Properties predicted by machine learning for materials that may not exist (not first-principles results).

Crystal	Space group	Functional	Result
Ca2SnTe3 (calcium tin telluride)	P-3m1, #164	ML-r2SCAN+rVV10	directionally averaged lattice thermal conductivity κl at room temperature for a monoisotopic composition (Peierls–Boltzmann equation, r2SCAN) 1.83 W/m-K
Ge2FeCo3	R-3m	ML-DFT-r2SCAN	G-modulus 70 GPa